Estimates from a network trained on simulations for possibly hypothetical materials

With ML-RPBE, we obtain for the (110) surface of TaNb8 (I4/mmm) an adsorption energy of H by RPBE of -0.82 eV. With ML-RPBE, we obtain for a (0001) slab of trigonal Sb4InSe7 (P-3m1) an adsorption energy of C by RPBE of 4.66 eV. Calculations on a (11-20) slab of trigonal CaSi10N14 (P3m1) with ML-RPBE yield an adsorption energy of H by RPBE of -0.68 eV. Calculations on a (201) slab of tetragonal W3N2 (P4/mbm) with ML-RPBE yield an adsorption energy of O by RPBE of -1.31 eV. With ML-RPBE, we obtain for the (130) surface of NbNi4In (Cmcm) an adsorption energy of S by RPBE of -2.13 eV. Calculations on a (110) slab of orthorhombic Ga2AlP3 (Pmn2_1) with an ML model of the study of adsorption in HSE06+D4 (starting from r2SCAN+rVV10's structures) yield an adsorption energy of S by HSE06+D4 of -0.19 eV. With ML-RPBE, we obtain for a (101) slab of tetragonal Ba5V2O5 (I4/mmm) an adsorption energy of CO by RPBE of -1.42 eV. Calculations on a (110) slab of cubic Fe3Co (Fm-3m) with ML-RPBE yield an adsorption energy of H by RPBE of -0.53 eV. With ML-RPBE, we obtain for a (101) slab of orthorhombic Ru3P (Pnma) an adsorption energy of N by RPBE of -0.49 eV. With ML-RPBE, we obtain for a (101) slab of orthorhombic CoRhGe (Cmcm) an adsorption energy of H by RPBE of -0.36 eV. Calculations on the (001) surface of Lu2CoCu4Si2 (I4/mmm) with ML-RPBE yield an adsorption energy of H by RPBE of -0.29 eV. Calculations on the (11-1) surface of Ba2Ni2Be (C2/c) with ML-r²SCAN yield an adsorption energy of O by r2SCAN of -2.20 eV. Calculations on a (0001) slab of rhombohedral Bi4NGd2 (R-3m) with ML-RPBE yield an adsorption energy of H by RPBE of 0.42 eV. Calculations on a (101) slab of tetragonal LiPd2TiTe2 (I-42d) with ML-RPBE yield an adsorption energy of H by RPBE of -0.21 eV. Calculations on the (110) surface of YRh2Tl (Fm-3m) with an ML model of the study of adsorption in HSE06 (starting from r2SCAN's structures) yield an adsorption energy of CO by HSE06 of -2.44 eV. Calculations on the (101) surface of YZnIn2 (Cmcm) with an ML model of the study of adsorption in HSE06+D4 (starting from r2SCAN's structures) yield an adsorption energy of NH3 by HSE06+D4 of -1.06 eV. With ML-r²SCAN, we obtain for a (110) slab of cubic Sc3As2C (P4_132) an adsorption energy of H by r2SCAN of -1.02 eV. With ML-RPBE, we obtain for the (211) surface of TaNi4P2 (P42/mnm) an adsorption energy of CH3 by RPBE of 0.37 eV. With ML-r²SCAN, we obtain for a (11-22) slab of hexagonal Mg5Al3 (P6_3/mcm) an adsorption energy of C by r2SCAN of 2.71 eV. Calculations on a (1-10) slab of triclinic Rh3Ga2Sb5 (P1) with ML-r²SCAN yield an adsorption energy of CO by r2SCAN of -1.55 eV. Calculations on a (10-17) slab of rhombohedral Cs2Hg15Cd2 (R-3m) with ML-RPBE yield an adsorption energy of OH by RPBE of 0.24 eV. With an ML model of the study of adsorption in HSE06+D4 (starting from r2SCAN's structures), we obtain for the (10-10) surface of LiSbTe3RuO12 (P63/mmc) an adsorption energy of H by HSE06+D4 of -1.47 eV. With an ML model of the study of adsorption in HSE06+D4 (starting from r2SCAN's structures), we obtain for a (110) slab of cubic Rh2Si (Fm-3m) an adsorption energy of N by HSE06+D4 of -0.14 eV. With an ML model of the study of adsorption in HSE06+D4 (starting from r2SCAN's structures), we obtain for the (100) surface of In4Ga3Sn (Pc) an adsorption energy of F by HSE06+D4 of -0.54 eV. With an ML model of the study of adsorption in HSE06+D4 (starting from r2SCAN's structures), we obtain for a (100) slab of tetragonal ordered ZnSe0.8S0.2 (I-4m2) an adsorption energy of OH by HSE06+D4 of 1.54 eV. With ML-RPBE, we obtain for a (135) slab of orthorhombic HfZnIn2 (Cmcm) an adsorption energy of O by RPBE of -1.65 eV. Calculations on a (110) slab of orthorhombic SrIrAl3 (Cmcm) with ML-RPBE yield an adsorption energy of H by RPBE of -0.33 eV. With an ML model of the study of adsorption in HSE06 (starting from r2SCAN's structures), we obtain for a (100) slab of tetragonal LaSn9In2 (I4_1/amd) an adsorption energy of HCOO by HSE06 of -1.60 eV. Calculations on a (100) slab of tetragonal MgBeGe2P4 (I-4) with ML-RPBE yield an adsorption energy of H by RPBE of -0.05 eV. With ML-r²SCAN, we obtain for a (001) slab of tetragonal Pr2MoC2 (P4_2/mnm) an adsorption energy of OH by r2SCAN of -2.49 eV. Calculations on the (010) surface of KSc(CN2)2 (Pbcn) with an ML model of the study of adsorption in HSE06 (starting from r2SCAN's structures) yield an adsorption energy of OH by HSE06 of 1.49 eV. Calculations on the (114) surface of Mn5Au2Ge (I4/mmm) with an ML model of the study of adsorption in HSE06 (starting from r2SCAN's structures) yield an adsorption energy of CO by HSE06 of -1.29 eV.